A fitted model's guesses for possibly hypothetical materials (not calculations):

β-AlGa0.75In0.25O3/β-AlGaO3 heterostructure grown on β-Al0.5Ga1.5O3(001); an ML model of a dielectric-dependent hybrid with spin–orbit coupling (remark: this method failed a lab check); conduction band offset ΔEc (positive if lower in β-AlIn0.25Ga0.75O3): 0.41 eV
Sr2TeSe (space group R-3m); ML-r2SCAN+rVV10; CBM effective mass: 0.38 mₑ
stannite-type SnMgCu2Se4, copper-site vacancy; ML-hybrid DFT (HSE06) (remark: further charges may be stable); (0/-1) level relative to the valence band maximum: 0.06 eV
ZrAu2Al2 (space group I4/mmm); ML-DFT (r2SCAN); plasma energy ħω_p: 5.45 eV